Estimated by a model fitted to DFT

ML-predicted DFT-HSE06 gives the complex formed by a N interstitial and a C-on-Zn substitution (N_i–C_Zn) in zinc oxide (remark: shallow levels aren't counted) a (+/2+) CTL below the CBM of 2.16 eV. ML-DFT-HSE06 predicts that the complex formed by a Cl interstitial and an O vacancy defect (Cl_i–v_O) in cubic ceria (remark: shallow levels aren't counted) has a (+/2+) CTL below the CBM of 1.34 eV. ML-estimated DFT-HSE06 predicts that the complex formed by a N interstitial and an As-on-N substitution (N_i–As_N) in aluminum nitride (remark: shallow levels aren't counted) has a (−/0) CTL below the CBM of 2.6 eV. estimated DFT-HSE06 gives the complex formed by a Li interstitial and an Y-on-La substitution (Li_i–Y_La) in A-lanthanum oxide (remark: shallow levels aren't counted) a (−/0) CTL below the CBM of 0.25 eV. ML-DFT-HSE06 predicts that the complex formed by a C interstitial and a Li-on-Zn substitution (C_i–Li_Zn) in zinc selenide (remark: shallow levels aren't counted) has a (2−/−) CTL below the CBM of 0.01 eV. ML-estimated DFT-HSE06 predicts that P on C's site next to a vacancy of Si in 4H-SiC (space group P63mc) (remark: shallow levels aren't counted) has a (3−/2−) CTL below the CBM of 0.36 eV. estimated DFT-HSE06 gives As on C's site next to La on C's site in C (space group Fd-3m) (remark: shallow levels aren't counted) a (+/2+) CTL below the CBM of 3.88 eV. ML-predicted DFT-HSE06 predicts that the complex formed by a N-on-Se substitution and an Ag-on-W substitution (NSe–AgW) in 2H-tungsten diselenide (space group P63/mmc) (remark: shallow levels aren't counted) has a (−/0) CTL below the CBM of 0.9 eV. surrogate DFT-HSE06 gives the complex formed by a Re-on-Hf substitution and a Lu-on-Hf substitution (ReHf–LuHf) in m-hafnium oxide (remark: shallow levels aren't counted) a (−/0) CTL below the CBM of 1.73 eV. ML-DFT-HSE06 predicts that the complex formed by a Cl interstitial and a Ti-on-Ga substitution (Cl_i–Ti_Ga) in gallium nitride (remark: shallow levels aren't counted) has a (−/0) CTL below the CBM of 0.03 eV. ML-DFT-HSE06 gives the complex formed by a vanadium interstitial and a vanadium interstitial in silicon (remark: shallow levels aren't counted) a (+/2+) CTL below the CBM of 0.72 eV. surrogate DFT-HSE06 predicts that W on Ga's site next to interstitial H in β-Ga2O3 (space group C2/m) (remark: shallow levels aren't counted) has a (3+/4+) CTL below the CBM of 2.67 eV.